Calculated results with some random noise added

approximate HSE06 predicts that the Ge_Ga-V_Ga complex in wurtzite GaN has a transition level above valence band (0/-1) of 1.4 eV.

approximate HSE06 gives a single Hf atom replacing La as a nearest neighbour of F substituting for O in hexagonal La2O3 (space group P-3m1) (remark: a level of Hf_La(0) may be missing) a pair binding energy at total charge +1 of 0.19 eV.